Estimated by a model fitted to DFT

cubic Mg2Ge(110) on a tetragonal CuInTe2(001) substrate / ML-r2SCAN+rVV10 / separation work: 1.1 J m⁻²
Cmcm YGe(111) on P4/mmm TiAl(001) / ML-r2SCAN+rVV10 / separation work: 3.4 J m⁻²
hexagonal CoSn(0001) on an orthorhombic ZrGe2(010) substrate / ML-r2SCAN+rVV10 / separation work: 3.3 J m⁻²
TiO2(101) (I4_1/amd) on a monoclinic Cu2SiS3(010) substrate / ML-r2SCAN+rVV10 / separation work: 1.3 J m⁻²
interface between La(001) and PtSi(210) / ML-r2SCAN+rVV10 (remark: this method has passed no lab check, and failed one on pairs that react) / ideal work of separation (W_sep): 3.2 J m⁻²
interface between Cu(001) and corundum-type Ga2O3(0001) / ML-r2SCAN+rVV10 (remark: this method failed a lab check: a work of adhesion's change between two substrates) / ideal work of separation (W_sep): 1.4 J m⁻²
interface between Au(111) and SnO(001) / ML-r2SCAN+rVV10 (remark: this method failed a lab check: a work of adhesion's change between two substrates) / ideal work of separation (W_sep): 1.1 J m⁻²
cubic PdAs2(110) on an orthorhombic Rh2S3(001) substrate / ML-r2SCAN+rVV10 (remark: this method failed a lab check: work of separation) / separation work: 1.9 J m⁻²
cubic ThN(100) on an orthorhombic TiGe2(010) substrate / ML-r2SCAN+rVV10 / separation work: 1.8 J m⁻²
TiSi2(010) (Fddd) on a tetragonal Ni2B(110) substrate / ML-r2SCAN+rVV10 / separation work: 4.3 J m⁻²
hexagonal AlN(0001)A on a cubic Ar(111) substrate / ML-r2SCAN+rVV10 / separation work: 0 J m⁻²
cubic FeNi3(111) on a hexagonal MoSe2(0001) substrate / ML-r2SCAN+rVV10 (remark: this method failed a lab check: work of separation) / separation work: 1.3 J m⁻²
hexagonal Mg(10-11) on a hexagonal Co(0001) substrate / ML-r2SCAN+rVV10 / separation work: 2.7 J m⁻²
R-3m NaHF2(01-12) on Pm-3m CsPbBr3(110) / ML-r2SCAN+rVV10 / separation work: 0.3 J m⁻²
tetragonal AgGaTe2(101) on a monoclinic Ta2O5(100) substrate / ML-r2SCAN+rVV10 / separation work: 0.3 J m⁻²
cubic MgCu2(110) on a monoclinic Nb2O5(111) substrate / ML-r2SCAN+rVV10 (remark: this method failed a lab check: work of separation) / separation work: 1.7 J m⁻²
cubic RbBr(100) on a cubic ZnSe(110) substrate / ML-r2SCAN+rVV10 / separation work: 0.2 J m⁻²
orthorhombic GeS(001) on a cubic BaF2(110) substrate / ML-r2SCAN+rVV10 / separation work: 0.2 J m⁻²
cubic PtAl(111) on an orthorhombic Nb2B3(010) substrate / ML-r2SCAN+rVV10 / separation work: 4.6 J m⁻²
hexagonal Co(0001) on a rhombohedral Ca2AsI(0001) substrate / ML-r2SCAN+rVV10 (remark: this method failed a lab check: work of separation) / separation work: 0.5 J m⁻²
cubic Xe(100) on a tetragonal Cu2CdSnS4(001) substrate / ML-r2SCAN+rVV10 / separation work: 0.2 J m⁻²
orthorhombic In4Se3(010) on a tetragonal SnF4(001) substrate / ML-r2SCAN+rVV10 / separation work: 0.3 J m⁻²
orthorhombic Co2Si(001) on a hexagonal NbAu2(10-10) substrate / ML-r2SCAN+rVV10 / separation work: 4.4 J m⁻²
Pm-3m TiRu(110) on R-3m Sb(0001) / ML-r2SCAN+rVV10 / separation work: 2.2 J m⁻²